These calculated values have been blurred a little, so none is exact.

As for Mg at the Si position complexed with C at the Si position in α-quartz silica (P3221, no. 154) (remark: C_Si–Mg_Si(+2) can rearrange into a lower defect; the host may rearrange around C_Si–Mg_Si(+2); the host may rearrange around C_Si–Mg_Si(+1); C_Si–Mg_Si can rearrange into a lower defect), the trap level Et − Ev (2+/1+) with approximate PBE0 comes out at about 1.4 eV.
Our approximate r2SCAN+rVV10 with HSE06 band edges estimate of the VBO (GeSb2Te4 relative to CdCN2) for R-3m GeSb2Te4(0001) on R-3m CdCN2(01-12) is 0.90 eV.
Method: approximate r2SCAN; property: work of adhesion Wad for rigid separation; structure: Zn3W on amorphous ZrO2 (remark: a learned potential made the glass); value: about 1.37 J/m^2.
According to approximate r2SCAN, the trap level Et − Ev (3+/2+) for an O vacancy defect complexed with F at the O position in HfZrO4 (HZO) (Pc, no. 7, chemically ordered alloy) equals about 2.84 eV.
If approximate PBE0 is used for La on Zr's site next to interstitial H in monoclinic ZrO2 (P21/c), the resulting trap level Et − Ev (0/2-) is about 4.41 eV.
Within the approximate LDA (Quantum ESPRESSO, on a learned potential's structure, mesh ang: 32) approximation, the grain boundary segregation energy per defect for a 2-fold supercell of the Σ7(123) GB in Mo with O_Mo at the tight site takes the value about -2.2 eV.
Result for monolayer Bi2Se3 stacked on monolayer phosphorene (remark: unreliable, as it has next to no gap; this method failed a lab check: barrier for holes), approximate r2SCAN+rVV10 with HSE06 band edges level, VBO (phosphorene relative to Bi2Se3): 0.82 eV.
